Calculated results with some random noise added

With approximate HSE06, we obtain for an interstitial lithium atom neighboring gold on a lattice site in silicon-I an association energy (EF at midgap, positive = bound) of 0.2 eV.
Calculations on a gallium vacancy neighboring zinc on the gallium site in β-gallium oxide (C2/m, no. 12) with approximate HSE06 (remark: Zn_Ga–v_Ga(-4) may not be converged; Zn_Ga–v_Ga can rearrange into a lower defect; v_Ga can rearrange into a lower defect) yield an association energy ((Zn_Ga–V_Ga) (q = -4) formed from Zn_Ga (q = -1) + V_Ga (q = -3), positive = bound) of -0.86 eV.
Calculations on an interstitial fluorine atom neighboring aluminum on the hafnium site in monoclinic hafnium oxide (P21/c, no. 14) with approximate HSE06 (remark: Al_Hf–F_i(0) can rearrange into a lower defect; Al_Hf–F_i can rearrange into a lower defect; the host may rearrange around Al_Hf(+1); F_i(+1) can rearrange into a lower defect; F_i can rearrange into a lower defect) yield an association energy (Fermi level at the host's own trapped hole's level, positive = bound) of 1.67 eV.
Calculations on manganese on the gallium site neighboring germanium on the gallium site in wurtzite gallium nitride (P63mc, no. 186) with approximate HSE06 yield an association energy ((Ge_Ga–Mn_Ga) (q = +2) formed from Ge_Ga (q = +1) + Mn_Ga (q = +1), positive = bound) of 0.02 eV.